Learned estimates of DFT results for possibly hypothetical materials.

Calculations on amorphous Zr34B25Co41 with ML-DFT (r2SCAN) (remark: a learned potential made the glass) yield a density of 7.3 g cm⁻³.